{"formula": "Tm₂O₂Se (thulium oxyselenide)", "sg": "P3̄m1", "xc": "ML-DFT (r2SCAN)", "total intensity of the IR-active modes [km/mol]": 3313}
{"formula": "Zn₂B₂Se₃S", "sg": "C2", "xc": "ML-DFT (r2SCAN)", "total intensity of the IR-active modes [km/mol]": 2412}
{"formula": "WCs₂Se₄", "sg": "Pnma", "xc": "ML-r2SCAN+rVV10 and r2SCAN", "total intensity of the IR-active modes [km/mol]": 495}
{"formula": "Al₄MnZnS₈", "sg": "Cm", "xc": "ML-r2SCAN+rVV10 and PBEsol+U", "total intensity of the IR-active modes [km/mol]": 6096}
{"formula": "InF₃ (indium fluoride)", "sg": "Pm3̄m", "xc": "ML-DFT (r2SCAN)", "total intensity of the IR-active modes [km/mol]": 950}
{"formula": "Cs₃SeO₄F", "sg": "I4/mcm", "xc": "ML-DFT (r2SCAN)", "total intensity of the IR-active modes [km/mol]": 2547}
{"formula": "C₁₆H₁₈CuO₁₀", "sg": "P1̄", "xc": "ML-r2SCAN+rVV10 and r2SCAN", "total intensity of the IR-active modes [km/mol]": 23583}
{"formula": "Ac3SbO3", "sg": "C2/m", "xc": "ML-DFT (r2SCAN)", "total intensity of the IR-active modes [km/mol]": 6939}
{"formula": "AlBi₃O₆", "sg": "Cmc2₁", "xc": "ML-r2SCAN and HSE06", "total intensity of the IR-active modes [km/mol]": 10448}
{"formula": "CaSiMgO₄", "sg": "Imma", "xc": "ML-r2SCAN+U and HSE06", "total intensity of the IR-active modes [km/mol]": 4644}
{"formula": "LaGaCa₂O₅", "sg": "Ima2", "xc": "ML-DFT (r2SCAN)", "total intensity of the IR-active modes [km/mol]": 6703}
{"formula": "GdRhCl6", "sg": "R-3", "xc": "ML-DFT (r2SCAN)", "total intensity of the IR-active modes [km/mol]": 1214}
{"formula": "PtZn₂Ho₂Sr₃O₁₀", "sg": "P2₁", "xc": "ML-r2SCAN and HSE06", "total intensity of the IR-active modes [km/mol]": 11119}
{"formula": "Cr₅O₉B", "sg": "Cmc2₁", "xc": "ML-DFT (r2SCAN)", "total intensity of the IR-active modes [km/mol]": 13058}
{"formula": "VTbO₃", "sg": "Pnma", "xc": "ML-PBEsol+U", "total intensity of the IR-active modes [km/mol]": 4724}
{"formula": "AlNbO4", "sg": "C2/c", "xc": "ML-DFT (r2SCAN)", "total intensity of the IR-active modes [km/mol]": 7129}
{"formula": "As₂Ru₂SeS", "sg": "P1̄", "xc": "ML-r2SCAN+rVV10 and r2SCAN", "total intensity of the IR-active modes [km/mol]": 2373}
{"formula": "NdRbS₂", "sg": "C2/c", "xc": "ML-r2SCAN+rVV10 and r2SCAN", "total intensity of the IR-active modes [km/mol]": 1514}
{"formula": "AlYSe₃", "sg": "Ama2", "xc": "ML-r2SCAN+rVV10 and r2SCAN", "total intensity of the IR-active modes [km/mol]": 1609}
{"formula": "TlGeF7", "sg": "P21", "xc": "ML-DFT (r2SCAN)", "total intensity of the IR-active modes [km/mol]": 2441}
{"formula": "Ge₃Se₇", "sg": "C222₁", "xc": "ML-r2SCAN+rVV10 and r2SCAN", "total intensity of the IR-active modes [km/mol]": 1125}
{"formula": "AgCo(AsF4)F2", "sg": "P1", "xc": "ML-DFT (r2SCAN)", "total intensity of the IR-active modes [km/mol]": 2232}
{"formula": "MgSe (magnesium selenide)", "sg": "P4/nmm", "xc": "ML-DFT (r2SCAN)", "total intensity of the IR-active modes [km/mol]": 646}
{"formula": "MgZn2N2", "sg": "P-3m1", "xc": "ML-DFT (r2SCAN)", "total intensity of the IR-active modes [km/mol]": 4960}
{"formula": "HgSrOSe", "sg": "Cmc2₁", "xc": "ML-DFT (r2SCAN)", "total intensity of the IR-active modes [km/mol]": 1679}
{"formula": "UGeTeSeO₈", "sg": "C2/c", "xc": "ML-DFT (r2SCAN)", "total intensity of the IR-active modes [km/mol]": 10261}
{"formula": "ZnSe2", "sg": "Pnnm", "xc": "ML-DFT (r2SCAN)", "total intensity of the IR-active modes [km/mol]": 553}
{"formula": "BiPO₄ (bismuth phosphate)", "sg": "I4₁/a", "xc": "ML-DFT (r2SCAN)", "total intensity of the IR-active modes [km/mol]": 6791}
{"formula": "In₅KS₈", "sg": "C2/m", "xc": "ML-DFT (r2SCAN)", "total intensity of the IR-active modes [km/mol]": 5943}
{"formula": "Al₄CdAs₄S", "sg": "R3m", "xc": "ML-r2SCAN+rVV10 and r2SCAN", "total intensity of the IR-active modes [km/mol]": 3469}
{"formula": "LuNiSb", "sg": "F-43m", "xc": "ML-DFT (r2SCAN)", "total intensity of the IR-active modes [km/mol]": 356}
{"formula": "Sn₃BaS₄", "sg": "P6̄2c", "xc": "ML-DFT (r2SCAN)", "total intensity of the IR-active modes [km/mol]": 4157}